Approximate values from a learned model for real and hypothetical materials:

When interstitial F (F_i) diffusion in apatite calcium fluoride phosphate (ion charge: -1, path: the easiest) is calculated with ML-HSE06 on a learned potential's paths, the migration barrier is 0.0 eV. We ran ML-HSE06 on a learned potential's paths on v_Co migration in cobalt metavanadate (CoV2O6) in C2/m (ion charge: 2, path: the easiest) and found that its migration barrier is 0.9 eV. When V_Tb migration in terbium(III) selenide (Tb2Se3) in R-3m (ion charge: 3, path: the easiest) is calculated with ML-r2SCAN+rVV10 on a learned potential's paths, the migration barrier is 1.4 eV. When V_Pd migration in palladium dioxide (PdO2) in C2/m (ion charge: 2, path: the easiest) is calculated with ML-HSE06 on a learned potential's paths, the migration barrier is 2.0 eV. When interstitial La (La_i) diffusion in As4GaLa3 in P-43m (ion charge: 3, path: the easiest) is calculated with ML-r2SCAN+rVV10 on a learned potential's paths, the migration barrier is 1.0 eV. We ran ML-r2SCAN on a learned potential's paths on interstitial Ba (Ba_i) diffusion in Ba2F2Mn2OSe2 in I4/mmm (ion charge: 2, path: the easiest) and found that its migration barrier is 0.7 eV. When V_O migration in magnesium metasilicate (MgSiO3) in Pmma (ion charge: -2, path: the easiest) is calculated with ML-r2SCAN on a learned potential's paths, the migration barrier is 0.8 eV. We ran ML-r2SCAN on a learned potential's paths on interstitial O (O_i) diffusion in In2O6Sr3 in I4/mmm (ion charge: -2, path: the easiest) and found that its migration barrier is 0.9 eV. When O migration by the vacancy mechanism in Sr2CoBON in P4/nmm (path: the easiest) is calculated with ML-r2SCAN on a learned potential's paths, the migration barrier is 2.0 eV. We ran ML-r2SCAN+rVV10 on a learned potential's paths on V_As migration in As2O in P-3m1 (path: the easiest) and found that its migration barrier is 0.8 eV. We ran ML-r2SCAN on a learned potential's paths on v_V migration in CGe2V4 in P-62m (path: the easiest) and found that its migration barrier is 2.5 eV. We ran ML-r2SCAN on a learned potential's paths on V_Tc migration in NbTc2Zr in Fm-3m (path: the easiest) and found that its migration barrier is 2.8 eV.